Approximate values from a learned model for real and hypothetical materials (not first-principles results):

With ML-r²SCAN, we obtain for trigonal Sr3Cu10Au12 (space group P-31m) a vib. free energy (1000 K) of -509 meV atom⁻¹.

Calculations on NaZnMoO4(OH) (space group Pnma) with ML-r²SCAN yield a vib. free energy (1000 K) of -198 meV atom⁻¹.

Calculations on La4AsN3 (space group P63/mmc) with ML-r²SCAN yield a vib. free energy (1000 K) of -379 meV atom⁻¹.

Calculations on tetragonal Sr2TeO4 (space group I4_1/acd) with ML-r²SCAN yield a vib. free energy (1000 K) of -311 meV atom⁻¹.

Calculations on trigonal AgZnLuF6 (space group P-31c) with ML-r²SCAN yield a vib. free energy (1000 K) of -352 meV atom⁻¹.

With ML-r²SCAN, we obtain for rhombohedral Ag3CuF8 (space group R-3m) a vib. free energy (1000 K) of -327 meV atom⁻¹.

Calculations on YGe (space group Pnma) with ML-r²SCAN yield a vib. free energy (1000 K) of -409 meV atom⁻¹.

With ML-r²SCAN, we obtain for triclinic Li2Hg2PPbCl4 (space group P-1) a vib. free energy (1000 K) of -461 meV atom⁻¹.

Calculations on rhombohedral CoRuBr6 (space group R-3) with ML-r²SCAN+U yield a vib. free energy (1000 K) of -460 meV atom⁻¹.

With ML-r²SCAN, we obtain for orthorhombic Ca3Ga3CuNi5As6 (space group Cccm) a vib. free energy (1000 K) of -396 meV atom⁻¹.

With ML-r²SCAN, we obtain for orthorhombic GaF3 (space group Pnma) a vib. free energy (1000 K) of -242 meV atom⁻¹.

Calculations on tetragonal Ti3Pd4As4 (space group I-42m) with ML-r²SCAN yield a vib. free energy (1000 K) of -372 meV atom⁻¹.

Calculations on tetragonal MgPdF4 (space group I4/mcm) with ML-r²SCAN yield a vib. free energy (1000 K) of -256 meV atom⁻¹.

Calculations on monoclinic Ti2CrMoO8 (space group C2) with ML-r²SCAN+U yield a vib. free energy (1000 K) of -174 meV atom⁻¹.

Calculations on monoclinic Ni2(BO3)(OH) (space group P2_1) with ML-r²SCAN yield a vib. free energy (1000 K) of -97 meV atom⁻¹.

Calculations on Zr2Au2InSb (space group I-42d) with ML-r²SCAN yield a vib. free energy (1000 K) of -445 meV atom⁻¹.